Q: What does ML-r2SCAN+U give for Ca<sub>7</sub>CuW<sub>8</sub>O<sub>32</sub> (space group P-4)?
A: The effective mass of holes in the c direction is 11 m_0.

Task: estimate the ML-r2SCAN+rVV10 result for Nd<sub>3</sub>Si<sub>3</sub>Ni<sub>2</sub>Te<sub>6</sub>As (space group P-3m1).
Answer: Im ε<sub>inter</sub> at ħω = 0.5 eV 15

Task: estimate the ML-r2SCAN meta-GGA result for MgZn<sub>3</sub>Ga<sub>2</sub>Sn<sub>3</sub> (space group Pm).
Answer: R at λ = 550 nm 82 %

Q: What does ML-r2SCAN meta-GGA give for Y<sub>2</sub>Sc<sub>3</sub>Si<sub>10</sub>Ag<sub>30</sub> (space group P2/c)?
A: The formation energy per atom including spin-orbit coupling is -0.1 eV atom⁻¹.

Task: estimate the ML-r2SCAN+rVV10 and r2SCAN result for Sr<sub>3</sub>AlP<sub>3</sub> (space group Cmce).
Answer: valence-band Fröhlich constant 1.7

Task: estimate the ML-r2SCAN meta-GGA result for a neutral V<sub>Te</sub> center in Sc<sub>6</sub>P<sub>3</sub>Te<sub>2</sub>Na (space group C2/m) (Te-rich limit).
Answer: change in total magnetic moment 0.0 μB

Q: What does ML-r2SCAN+rVV10 with HSE06 band edges give for AlN(10-10) on top of CuGaS<sub>2</sub>(110)?
A: The electron barrier from CuGaS<sub>2</sub> into AlN is 1.9 eV.

Task: estimate the ML-r2SCAN+U result for KCuCrI<sub>6</sub> (space group C2/m).
Answer: heat capacity per unit mass at constant volume and 298 K 0.24 kJ/(kg K)